Estimated by a model fitted to DFT

* alpha-quartz SiO2 (P3221), interstitial Cu next to interstitial Li: ML-HSE06 neutral binding energy 4.14 eV
* monoclinic ZrO2 (P21/c), 1NN complex of the Lu_Zr substitutional defect with an extra N atom between lattice sites: ML-predicted HSE06 binding energy (positive if they attract) (Lu_Zr(0) + N_i(+3) → Lu_Zr–N_i(+3)) 0.72 eV